ML-HSE06+SOC gives the AlxGa1−xAs (x = 0.0625)/Al0.125Ga0.875As0.8125P0.1875 heterojunction, (001) orientation, at the in-plane lattice constant of ZnSe (remark: this method failed a lab check) an electron barrier from the first layer into the second of 0.15 eV.
ML-HSE06+SOC predicts that the InxGa1−xP (x = 0.375)/GaxAl1−xAs (x = 0.9375) heterojunction, (001) orientation, at the in-plane lattice constant of InAs (remark: this method failed a lab check) has an electron barrier from the first layer into the second of -0.21 eV.
ML-HSE06+SOC predicts that Zn0.5Cd0.375Mg0.125S/AlAs0.5P0.5 on GaAs(110) (remark: this method failed a lab check) has an electron barrier from the first layer into the second of 0.30 eV.
ML-HSE06+SOC predicts that Cd0.0625Zn0.9375O/Ga0.125Al0.875N on ZnO(10−10) (remark: this method failed a lab check) has an electron barrier from the first layer into the second of 1.39 eV.
ML-HSE06+SOC gives the La0.125Al0.8125Ga0.0625As0.875Sb0.125/In0.5Ga0.5As0.25P0.3125Sb0.4375 heterojunction, (001) orientation, at the in-plane lattice constant of GaSb (remark: this method failed a lab check) an electron barrier from the first layer into the second of -0.38 eV.
ML-HSE06+SOC predicts that the GaAs/InxAl1−xSb (x = 0.25) heterojunction, (001) orientation, at the in-plane lattice constant of In0.6875Al0.3125Sb (remark: this method failed a lab check) has an electron barrier from the first layer into the second of 1.51 eV.
ML-HSE06+SOC predicts that the ZnSe1−xTex (x = 0.0625)/Hg0.3125Zn0.6875S0.6875Se0.3125 heterojunction, (001) orientation, at the in-plane lattice constant of GaAs (remark: this method failed a lab check) has an electron barrier from the first layer into the second of -0.70 eV.
ML-HSE06+SOC gives the InAs1−xSbx (x = 0.25)/Zn0.5625Cd0.3125Mg0.125S0.625Se0.375 heterojunction, (001) orientation, at the in-plane lattice constant of InP (remark: this method failed a lab check) an electron barrier from the first layer into the second of 0.59 eV.
ML-HSE06+SOC predicts that In0.3125Ga0.6875As0.1875Sb0.8125/Al0.125Ga0.875As0.125Sb0.875 on InAs(001) (remark: this method failed a lab check) has an electron barrier from the first layer into the second of 0.25 eV.
ML-HSE06+SOC predicts that the Hg0.125Zn0.6875Cd0.1875S/Ge heterojunction, (110) orientation, at the in-plane lattice constant of GaAs (remark: this method failed a lab check) has an electron barrier from the first layer into the second of 0.26 eV.
ML-HSE06+SOC predicts that the InxGa1−xAs (x = 0.6875)/InxAl1−xAs (x = 0.875) heterojunction, (110) orientation, at the in-plane lattice constant of InP (remark: this method failed a lab check) has an electron barrier from the first layer into the second of 0.13 eV.
ML-HSE06+SOC gives the In0.3125Ga0.6875As0.4375P0.5625/GaAs1−xPx (x = 0.4375) heterojunction, (110) orientation, at the in-plane lattice constant of GaP (remark: this method failed a lab check) an electron barrier from the first layer into the second of 0.26 eV.